Machine-learning estimates, not calculations

compound, space group, case, theory, remark, result
α-Al2O3, -, Ti_Al substitutional defect paired with a single Li atom replacing Al at nearest-neighbour distance, ML-estimated HSE06, shallow levels aren't counted, transition level above valence band (-1/-2) 5.17 eV
polar orthorhombic HfO2, -, tantalum replacing a hafnium atom next to a carbon atom at an interstitial site, surrogate HSE06, shallow levels aren't counted, transition level for -5/-7 relative to the VBM 5.8 eV
3C-SiC, F-43m, complex of In on the Si site and Re replacing a Si atom, surrogate HSE06, -, binding energy (positive if they attract) (Fermi level at the valence band's top) 1.04 eV
zircon-type HfSiO4, -, complex of a P_Si substitution and substitutional Sc on the Hf sublattice, estimated HSE06, -, complex binding energy for total charge 0 0.46 eV
silicon, -, single Na interstitial and the Si interstitial on neighbouring sites, ML-estimated HSE06, -, binding energy with pair and constituents neutral 1.06 eV
monoclinic ZrO2, -, nearest-neighbour configuration of Na at an interstitial site and substitutional Ba on the Zr site, ML-estimated HSE06, -, equilibrium binding energy at mid-gap 0.65 eV
β-Si3N4, -, Sc at a site normally held by Si and a single In atom replacing Si side by side, ML-predicted HSE06, shallow levels aren't counted, E(0/-1) − E_VBM 0.64 eV
HfZrO4, -, "P interstitial with charge +3, ordered ferroelectric", surrogate r2SCAN, -, rate-limiting migration barrier 1.42 eV